Estimated by a model fitted to DFT

cubic ScAs(100) on hexagonal Sc5Ge3(10-10) was studied in ML-estimated r2SCAN+rVV10, where its work of separation equals 1.96 J/m². Within ML-estimated r2SCAN+rVV10, orthorhombic CoGe2(110) on antiperovskite Ti3AlC(110) is found to have a work of separation of 4.71 J/m². Within ML-estimated r2SCAN+rVV10, Fm-3m BaO(100) on Pm-3m PbTiO3(100) is found to have a work of separation of 2.93 J/m². trigonal Ta2C(0001) on trigonal CaZn2P2(0001) was studied in ML-estimated r2SCAN+rVV10 (remark: this method failed a lab check: work of separation), where its work of separation equals 2.62 J/m². cubic BaNbO3(100) on orthorhombic Ni3B(001) was studied in ML-estimated r2SCAN+rVV10, where its work of separation equals 2.57 J/m². Within ML-estimated r2SCAN+rVV10, orthorhombic PbBr2(001) on tetragonal K2PdCl4(100) is found to have a work of separation of 0.22 J/m². Within ML-estimated r2SCAN+rVV10, Ir(111) on a rock salt-type NbN(110) substrate (remark: this method has passed no lab check, and failed one on pairs that react) is found to have a work of separation of 4.1 J/m². Within ML-estimated r2SCAN+rVV10, trigonal NiTe2(0001) on tetragonal Bi2O2Se(101) (remark: this method failed a lab check: work of separation) is found to have a work of separation of 0.37 J/m². rutile-type RuO2(101) on hexagonal Be(10-10) was studied in ML-estimated r2SCAN+rVV10, where its work of separation equals 3.93 J/m². Within ML-estimated r2SCAN+rVV10, CrB-type NiB(010) on tetragonal Sn(100) is found to have a work of separation of 1.71 J/m². Within ML-estimated r2SCAN+rVV10, Fm-3m SrF2(110) on P3121 BaZnO2(01-12) is found to have a work of separation of 0.99 J/m². Within ML-estimated r2SCAN+rVV10, Sr(111) on a Ga2O3(11−20) (corundum type) substrate (remark: this method failed a lab check: a work of adhesion's change between two substrates) is found to have a work of separation of 2.41 J/m². Fm-3m PbS(110) on Pnma LaYO3(110) was studied in ML-estimated r2SCAN+rVV10, where its work of separation equals 0.81 J/m². Within ML-estimated r2SCAN+rVV10, SnSe(010) [Cmcm] on tetragonal Ba2SnO4(001) is found to have a work of separation of 0.67 J/m². Within ML-estimated r2SCAN+rVV10, tetragonal TaMoN(001) on orthorhombic AuSn4(010) is found to have a work of separation of 1.05 J/m². hexagonal YSi2(10-11) on cubic Cu3NbSe4(110) was studied in ML-estimated r2SCAN+rVV10 (remark: this method failed a lab check: work of separation), where its work of separation equals 0.92 J/m². α-W(110) on cubic Fe(111) was studied in ML-estimated r2SCAN+rVV10, where its work of separation equals 4.75 J/m². Tl(0001) on MoO3(100) (molybdite structure) was studied in ML-estimated r2SCAN+rVV10 (remark: this method failed a lab check: a work of adhesion's change between two substrates), where its work of separation equals 0.79 J/m². cubic V3Si(110) on anti-K2NiF4-type Ca4P2O(001) was studied in ML-estimated r2SCAN+rVV10 (remark: this method failed a lab check: work of separation), where its work of separation equals 1.72 J/m². orthorhombic YGe3(001) on trigonal SrZn2P2(0001) was studied in ML-estimated r2SCAN+rVV10 (remark: this method failed a lab check: work of separation), where its work of separation equals 1.17 J/m². cubic LaSb(100) on cubic NbO(100) was studied in ML-estimated r2SCAN+rVV10, where its work of separation equals 1.71 J/m². Fm-3m Tl2PtCl6(111) on P-3m1 MgAl2C2(0001) was studied in ML-estimated r2SCAN+rVV10, where its work of separation equals 1.09 J/m². Ce(111) on a V-terminated 211 MAX-type V2AlC(0001) substrate was studied in ML-estimated r2SCAN+rVV10 (remark: this method has passed no lab check, and failed one on pairs that react), where its work of separation equals 3.39 J/m². cubic PrB6(111) on columbite-type MgNb2O6(100) was studied in ML-estimated r2SCAN+rVV10 (remark: this method failed a lab check: work of separation), where its work of separation equals 0.98 J/m². P42/ncm AuBr(001) on P63/mmc InGaO3(11-20) was studied in ML-estimated r2SCAN+rVV10, where its work of separation equals 0.3 J/m². Within ML-estimated r2SCAN+rVV10, CrSi2-type NbGe2(0001) on monoclinic LuTaO4(010) (remark: this method failed a lab check: work of separation) is found to have a work of separation of 0.81 J/m². C49 ZrSi2(021) on hcp Er(10-10) was studied in ML-estimated r2SCAN+rVV10, where its work of separation equals 3.18 J/m². C2/m Ti8Se3(001) on P-3m1 Ni2In3(01-11) was studied in ML-estimated r2SCAN+rVV10, where its work of separation equals 2.25 J/m². Within ML-estimated r2SCAN+rVV10, hexagonal Pd2Ge(11-21) on L12 PaIr3(111) is found to have a work of separation of 3.48 J/m². cubic Li2S(110) on hexagonal PbI2(0001) [4H polytype] was studied in ML-estimated r2SCAN+rVV10, where its work of separation equals 0.21 J/m². monoclinic BaBiO3(10-1) on cubic TiPtSn(110) was studied in ML-estimated r2SCAN+rVV10, where its work of separation equals 3.08 J/m². hexagonal NbN(10-10) on hexagonal Ti(10-11) was studied in ML-estimated r2SCAN+rVV10, where its work of separation equals 4.55 J/m².